Predictions of a model fitted to DFT for known or invented materials.

Q: What does ML-r2SCAN meta-GGA give for orthorhombic ScMgAl in #62?
A: The tensile modulus is 107 GPa.

Task: estimate the ML-r2SCAN meta-GGA result for CrAgY2 in P-3m1.
Answer: tensile modulus 74 GPa